| crystal | space group | functional | remark | result |
|---|---|---|---|---|
| Immm K2PtS2(001) on F-43m CdSe(111)A | - | ML-r²SCAN+rVV10 with HSE06 band edges | - | barrier height for holes going from K₂PtS₂ to CdSe 0.40 eV |
| rhombohedral KYS₂(101̄4)/orthorhombic TlI(010) heterointerface | - | ML-r²SCAN+rVV10 with HSE06 band edges | - | barrier height for holes going from KYS₂ to TlI -0.41 eV |
| MnMgLi₂GeS₅ | P1̄ | ML-DFT-r2SCAN | - | formation energy -1.15 eV atom⁻¹ |
| Ta₂Hf₄CsN₉ | P1̄ | ML-HSE06 with spin-orbit coupling where it matters, averaged at 300 K, over all directions | - | HSE06 mean hole effective mass mh* 1.59 mₑ |
| YGa₆ in contact with c-BN(110) | - | ML-r²SCAN with HSE06 band edges | this method failed a lab check | Schottky barrier Φn 2.30 eV |
| C₆H₁₂Cl₂GeTe₂ | Cmc2₁ | ML-r²SCAN and r²SCAN+rVV10 | - | total (electronic + ionic) dielectric constant 6.9 |
| amorphous In75Ge25 oxide | - | ML-DFT-r2SCAN | a learned potential made the glass | total dielectric constant (electronic + ionic) 14.4 |
| CaMgSi | R-3 | ML-DFT-HSE06 | - | high-frequency relative permittivity 15.1 |